{"compound": "orthorhombic InBiBa2S5", "space_group": "Cmc2_1", "system": "nitrogen dopant on a sulfur site", "method": "ML-HSE06", "remark": "further charges may be stable", "acceptor ionization energy (0/−1) [eV]": 0.53}
{"compound": "Sb21As10Se69 glass", "method": "an ML model of a learned potential", "density ρ [g cm⁻³]": 4.84}
{"compound": "triclinic BiFe12Sc2O3", "space_group": "P1", "system": "Sc_O–O_Sc double antisite, charge: 0", "method": "ML-r²SCAN", "energy cost of swapping two nearby atoms [eV]": 4.93}
{"compound": "Nb4CoIn", "space_group": "P4/mcc", "system": "Co and In on each other's sites, charge: 0", "method": "ML-r²SCAN", "energy cost of swapping two nearby atoms [eV]": 0.32}
{"compound": "tetragonal Zn2CdHgTe4", "space_group": "I-4", "system": "interstitial boron", "method": "an ML model of the study of a defect (r2SCAN+rVV10, against HSE06's band edges)", "remark": "further charges may be stable", "ΔEf of the defect at midgap under optimal growth conditions for its formation [eV]": 3.78}
{"compound": "La2Y2MgTiNbV", "space_group": "P1", "method": "ML-r²SCAN", "predicted electronic band gap [eV]": 0.00}
{"compound": "TiCu on GaN(000-1)", "method": "ML-r2SCAN with HSE06 band edges", "remark": "this method failed a lab check", "electron Schottky barrier [eV]": 0.45}
{"compound": "trigonal VRb2Te2S", "space_group": "P321", "system": "vacant rubidium site, growth conditions most conducive to defect formation", "method": "ML-r2SCAN+rVV10 with HSE06 band edges", "remark": "further charges may be stable", "ΔHf (EF = E_VBM + Eg/2) [eV]": 0.71}
{"compound": "monoclinic Ni20Eu4As9P3", "space_group": "C2/c", "method": "ML-r²SCAN", "enthalpy of formation [eV per atom]": -0.61}
{"compound": "YScO3/SrTiO3 interface grown on K0.5Na0.5TaO3(001)", "method": "an ML model of a dielectric-dependent hybrid + spin-orbit coupling", "remark": "this method failed a lab check", "valence band offset of YScO3 with respect to SrTiO3 [eV]": -0.31}
{"compound": "TiAl(101)–WO3(001) interface", "method": "ML-r2SCAN+rVV10", "remark": "this method failed a lab check", "interfacial work of separation [J/m²]": 2.30}
{"compound": "62.7TeO2-26.1Bi2O3-4.6Al2O3-6.5SiO2 glass (mol%)", "method": "ML-r2SCAN+rVV10", "remark": "a learned potential made the glass", "elastic modulus [GPa]": 44.6}
{"compound": "tetragonal Co2Ge", "space_group": "P4/nmm", "method": "ML-LDA", "shear elastic modulus [GPa]": 78}
{"compound": "monoclinic Bi2Pd3S2(001) surface", "space_group": "C2/m", "method": "ML-r2SCAN+rVV10", "surface energy [J/m²]": 0.46}
{"compound": "orthorhombic ZnRh3FeTiGe2", "space_group": "Pmm2", "method": "ML-r²SCAN", "predicted electronic band gap [eV]": 0.00}
{"compound": "glassy Co48Ni25B20Zr7", "method": "ML-r²SCAN", "remark": "a learned potential made the glass", "density ρ [g cm⁻³]": 8.19}